Surrogate-model predictions

tetragonal RuO$_{2}$ (110) on an orthorhombic SrH$_{2}$ (001) substrate by ML-estimated r2SCAN+rVV10 (remark: this method failed a lab check: work of separation) -> separation work 2.02 J m-2
Im-3m W(110) on P42/mnm ZnF2(100) by ML-estimated r2SCAN+rVV10 (remark: this method failed a lab check: work of separation) -> separation work 2 J m-2
orthorhombic YSi (111) on an orthorhombic Ag$_{2}$SO$_{4}$ (011) substrate by ML-estimated r2SCAN+rVV10 (remark: this method failed a lab check: work of separation) -> separation work 1.74 J m-2
tetragonal Nb$_{3}$Si$_{2}$ (110) on an orthorhombic BaCl$_{2}$ (100) substrate by ML-estimated r2SCAN+rVV10 (remark: this method failed a lab check: work of separation) -> separation work 1.02 J m-2
cubic LaNi$_{2}$ (111) on a tetragonal Ca$_{4}$As$_{2}$O (103) substrate by ML-estimated r2SCAN+rVV10 (remark: this method failed a lab check: work of separation) -> separation work 1.62 J m-2
Fm-3m GeTe(110) on Fm-3m LiI(110) by ML-estimated r2SCAN+rVV10 -> separation work 0.49 J m-2
tetragonal CuMnAs (001) on a cubic Au (100) substrate by ML-estimated r2SCAN+rVV10 -> separation work 3.1 J m-2
Cmcm CrB(111) on I-42d CuGaS2(103) by ML-estimated r2SCAN+rVV10 (remark: this method failed a lab check: work of separation) -> separation work 1.82 J m-2
cubic HoS (100) on a cubic KBr (110) substrate by ML-estimated r2SCAN+rVV10 (remark: this method failed a lab check: work of separation) -> separation work 0.47 J m-2
rhombohedral GeTe (11$\bar{2}$0) on an orthorhombic MgGeN$_{2}$ (100) substrate by ML-estimated r2SCAN+rVV10 -> separation work 1.03 J m-2
I41/a CaMoO4(112) on P-1 Ca2V2O7(101) by ML-estimated r2SCAN+rVV10 -> separation work 0.85 J m-2
Pnnm FeAs2(010) on Fm-3m MgSe(100) by ML-estimated r2SCAN+rVV10 -> separation work 0.4 J m-2